Meanwhile, the ML-estimated Debye temperature Θ_D of AsIr is 267 kelvin. This thesis concerns TaPd2Ga, which has an ML-estimated Debye temperature Θ_D of 137 K.